formula & space group & method & remark & result \\
\hline
film of cubic palladium(100) on orthorhombic neodymium(III) sulfide (101), lattice match 3 & - & ML-r²SCAN+rVV10 with HSE06 band edges & this method failed a lab check; 4f levels left out & hole barrier 1.17 eV \\
C14H14BrNS & P-1 & ML-r²SCAN+rVV10 & - & hole density of states mass 8.5 m_e \\
K2Se3S22 & C2 & ML-r²SCAN+rVV10 shifted to the HSE06 gap & - & refractive index at 589 nm 2.51 \\
Sr3Ni4Bi2 & C2/m & ML-r²SCAN+rVV10 & - & interband ε2 (1.25 eV) 18.2 \\
Zr3Hf2Si4 & P21/c & ML-r²SCAN & - & longitudinal sound speed 6.10 km/s \\
BiAu2MgSb & P4/nmm & ML-r²SCAN+rVV10 & - & highest plasma frequency 4.82 eV \\
Sr3Mg2Au3 & Cmcm & ML-r²SCAN & - & colour CIELAB (L*) 85.9 \\
Ag2KPS4 & I-42m & ML-r²SCAN+rVV10 shifted to the HSE06 gap & - & refractive index at 589 nm (across c) 2.49 \\
FeY2SiC2 & Pnma & ML-r²SCAN & - & wavelength (dip in reflectance) 511 nm \\
Ag2NaK3H6 & P-3m1 & ML-r²SCAN shifted to the HSE06 gap & - & predicted onset above band gap 0.390 eV \\
double perovskite NbInCa2O6 & - & ML-r²SCAN & - & widest phonon gap 93 cm-1 \\
amorphous 83.7ZnO–8.7Na2O–6.5WO3–1.1SnO2 (mol%) & - & ML-r²SCAN with HSE06's shift & a learned potential made the glass; this method failed a lab check & refractive index at 633 nm 2.012 \\
ZnAg2SiSe4 & Pca21 & ML-r²SCAN & - & mean longitudinal polar phonon 24.0 meV \\
SnFe2Br6H2 & P-3 & ML-r²SCAN+U+rVV10 & - & hole density of states mass 4.8 m_e \\
CdMg5Se6 & C2/m & ML-r²SCAN & - & predicted gap slope with log volume -1.75 eV \\
ScMn2Pt9 & P4/mmm & ML-r²SCAN & - & Debye temperature 309 K \\
Mn2Ta & Fd-3m & ML-r²SCAN+rVV10 & - & size of the spin polarisation at Fermi level 1.1 % \\
HgTl2F5 & P4/mmm & ML-r²SCAN & - & electron density of states mass 1.65 m_e \\
Ag3Sr4Ge4 & C2/m & ML-r²SCAN & - & reflectance (633 nm) 44.8 % \\
cubic K2Pt(110) grown on tetragonal Th2N2Te(101) & - & ML-r²SCAN+rVV10 & - & interface dipole -0.10 eV \\
K2Mn2VO8As & R3 & ML-r²SCAN+U & - & magnetisation 0.001 T \\
LaRa2F8 & Immm & ML-r²SCAN & - & states at Fermi level 0.549 per eV per atom \\
interface between rhenium and 3C-SiC(110) & - & ML-r²SCAN with HSE06 band edges & this method failed a lab check & hole barrier 1.66 eV \\
Hg2AsO3 & P-31m & ML-HSE & - & predicted least direct gap with spin-orbit coupling 2.12 eV \\